Estimates, from a fitted model

# ML-estimated band gap [electronvolts]; ML-estimated highest Raman-active frequency [cm⁻¹]; ML-estimated linear coefficient of thermal expansion [10⁻⁶ K⁻¹]
Sn0.7Ir0.3H8C4I4 (P-421c) | 1.65 2964 27
Na5GeSb3WO15 | 3.79 907 17
LaMn0.93V0.07O3 | 1.26 639 12
Hg3Bi2Te4 (mercury bismuth telluride) | 0.50 148 21
Ba2P2H10CBr2O11 | 6.11 3145 24
Nd3W(BrO2)3 | 3.34 746 13
TlSmSe2 (thallium samarium selenide) | 1.48 155 15
Li0.06Ag0.94GaGeTe4 | 0.84 267 11